Formula & Symmetry & Method & m$_{h}$ [m_0] \\
\hline
CsYIn$_{3}$I$_{7}$Cl$_{12}$ & C2/c & ML-r2SCAN+rVV10 & 6.7 \\